Properties predicted by machine learning (not first-principles results):

Compound & Symmetry & Functional & Result \\
\hline
orthorhombic Ni$_{2}$GaGe & No. 25 & ML-DFT-r2SCAN & Drude plasma frequency 5.93 eV \\
orthorhombic TiNb$_{2}$Pt & No. 40 & ML-DFT-r2SCAN & Drude plasma frequency 3.27 eV \\
orthorhombic Y$_{3}$MgHg$_{4}$S$_{10}$ & No. 65 & ML-DFT-r2SCAN & Drude plasma frequency 1.59 eV \\
Zn3AgPd4 & P4/mmm & ML-DFT-r2SCAN & Drude plasma frequency 6.38 eV \\
SnCu5Al2 & P4/mmm & ML-DFT-r2SCAN & Drude plasma frequency 6.97 eV \\
tetragonal Ba$_{2}$PdMg$_{4}$Ga$_{3}$ & No. 115 & ML-DFT-r2SCAN & Drude plasma frequency 3.64 eV \\
tetragonal Nb$_{5}$Rh$_{4}$Pd & No. 123 & ML-DFT-r2SCAN & Drude plasma frequency 6.57 eV \\
Sc2Rh5Sn & Pbam & ML-r²SCAN, from the Fermi surface & mean plasma energy ħω_p 3.15 eV \\